Learned estimates of DFT results for known or invented materials (not calculations)

Compound & Symmetry & Theory & γ_surf [J/m²] \\
\hline
(130) AgSrBO3 surface & P21/c, #14 & ML-r2SCAN & 0.6 \\
(10-1) Cr13S2 surface & P-1, #2 & ML-RPBE & 1.3 \\
(212) PdInGa3 surface & P42/mmc, #131 & ML-r2SCAN & 0.7 \\
(100) Tb3Zr2InSeS9 surface & Fdd2, #43 & ML-r²SCAN+rVV10 & 0.7 \\
(11-20) BiSc3(BO3)4 surface & R-3c, #167 & ML-r2SCAN & 0.9 \\
(101) BaIr2BeB surface & I4mm, #107 & ML-r2SCAN & 1.3 \\
(100) K2CoO2 surface & P21/c, #14 & ML-r2SCAN & 0.3 \\
(010) Ca2CoIr2 surface & Immm, #71 & ML-r2SCAN & 1.2 \\